Estimates, from a fitted model

Columns: ML-estimated bandgap [electron volts]; ML-estimated atomic volume [Å³/atom]; ML-estimated formation enthalpy per atom [eV per atom]; ML-estimated modulus of rigidity [GPa]; ML-estimated thermal conductivity [W m⁻¹ K⁻¹]
Zr0.1Ti0.9S3 1.1, 18.55, -1.29, 26.9, 3.14
HfS1.59O0.41 2.4, 19.25, -2.19, 38.7, 4.03
BaTeMo1.4W0.6O9 3.1, 14.16, -2.13, 27.8, 1.24
Li2MgSnSe4 2.3, 25.4, -1.07, 13.5, 2.99
Ag2HgSeBr2 2.1, 27.6, -0.41, 7.4, 0.198
K4Au9(SbS3)4 2.1, 25.1, -0.44, 9.2, 0.56
In0.3Al0.7N 3.7, 11.74, -1.14, 101, 19.8
CaBO2F (Cmcm) 7.5, 11.55, -3.38, 43.3, 3.03
Sr3AlSe4Cl 3.6, 27.2, -2.06, 22.3, 0.82
CeCu2P2S7 2.0, 21.0, -0.84, 19.4, 1.24
Ba1.37Eu0.001FI0.629 2.0, 30.9, -2.86, 13.9, 2.72
Se5Si2Tl2 2.0, 28.1, -0.53, 9.2, 0.64
BiSCl0.52I0.48 1.7, 27.5, -0.56, 13.5, 0.69
Li9EuTa3SO16 3.2, 10.55, -2.73, 55, 2.35
CsRb2As 0.9, 39.8, -0.45, 6.2, 0.52
Al0.2In0.8AgSe2 1.5, 26.5, -0.51, 14.5, 0.59